Machine-learning estimates, not calculations

Calculations on the gallium–zinc complex (Ga_Y–Zn_Y) in cubic Y₂O₃ with ML-predicted HSE06 yield a binding energy (positive if they attract) (Ga_Y(0) + Zn_Y(+1) → Ga_Y–Zn_Y(+1)) of 0.8 eV.
Calculations on vacancy-assisted diffusion of substitutional carbon on oxygen sites in zircon-type ZrSiO₄ (I4₁/amd) (+2 charge state) with ML-estimated r2SCAN yield a migration barrier of 2.25 eV.
Calculations on a magnesium divacancy (V_Mg–V_Mg) in periclase (MgO) with ML-HSE06 yield a binding energy (positive if they attract) (between neutral defects) of 1.71 eV.
With surrogate HSE06, we obtain for the lanthanum–molybdenum complex (La_Ga–Mo_Ga) in wurtzite GaN a binding energy (positive if they attract) (La_Ga(0) + Mo_Ga(+3) → La_Ga–Mo_Ga(+3)) of 0.23 eV.